A fitted model's guesses for materials that may not exist (not first-principles results).

ML-r2SCAN run on tetragonal Ra2ScPuO6 (space group P42/mmc) finished: maximum local magnetic moment = 2.52 Bohr magnetons
ML-r2SCAN run on LaY7Au16 (space group Cm) finished: reflectivity (550 nm) = 49.3 %